Estimated by a model fitted to DFT

Within surrogate HSE, the P(O)-La(Hf) associate in m-HfO2 is found to have a pairing energy (positive means attraction) for (La(Hf)-P(O))^{2-} formed from La(Hf)^{-} + P(O)^{-} of -0.11 eV.